crystal, space group, method, Poisson's ratio
Tc2FeRh, I-4m2, ML-DFT (r2SCAN), 0.298
intermetallic Ca₂Ir₃Sn, "R3̄m, rhombohedral", ML-DFT (r2SCAN), 0.327
intermetallic Sr₂Ru₃Sn, "R3̄m, rhombohedral", ML-DFT (r2SCAN), 0.327
PaV4Cr5, P63/mmc, ML-DFT (r2SCAN), 0.307
P₃H₁₀I₃NO₃Pb, "C2, monoclinic", ML-r²SCAN+rVV10, 0.321
LiAgGeO₂, "P4/nmm, tetragonal", ML-DFT (r2SCAN), 0.296
Ti₂CoNi₂RuRh, "R3m, rhombohedral", ML-DFT (r2SCAN), 0.313
ThAgAl4, Cmcm, ML-DFT (r2SCAN), 0.281
Al₂V₂C₃ (aluminum vanadium carbide), "C2/m, monoclinic", ML-DFT (r2SCAN), 0.215
MnInCr₄S₈ (manganese indium chromium sulfide), "F4̄3m, cubic", ML-DFT (r2SCAN), 0.328
intermetallic BaAg₂Mg₄, "I4/mmm, tetragonal", ML-DFT (r2SCAN), 0.305
Sc₄GeN₃, "P3̄m1, trigonal", ML-r²SCAN+rVV10, 0.208
intermetallic Pd₃Cr₆Ag, "P3̄m1, trigonal", ML-DFT (r2SCAN), 0.294
Ba2Mn18Sn4Ir3, P3m1, ML-DFT (r2SCAN), 0.223
ScPo (scandium polonide), "P6₃/mmc, hexagonal", ML-DFT (r2SCAN), 0.286
Mg3HfPt4, I4/mmm, ML-DFT (r2SCAN), 0.303
CsCeS₂ (cesium cerium sulfide), "R3̄m, rhombohedral", ML-r²SCAN+rVV10, 0.261
Nd₃Nb₃B₂SO₁₄, "Cmmm, orthorhombic", ML-DFT (r2SCAN), 0.305
La₂CuAuP₂ (lanthanum copper gold phosphide), "P6̄m2, hexagonal", ML-r²SCAN+rVV10, 0.285
NiZnSn2As4, I-4, ML-DFT (r2SCAN), 0.317
TaCrFeSnPt7, Amm2, ML-DFT (r2SCAN), 0.337
Ta8Nb5Ge2Ru5, R-3, ML-DFT (r2SCAN), 0.310
Al₆GaCu₃GePd₅, "Pmc2₁, orthorhombic", ML-DFT (r2SCAN), 0.345
TaPd12Sn3, P4/mmm, ML-DFT (r2SCAN), 0.318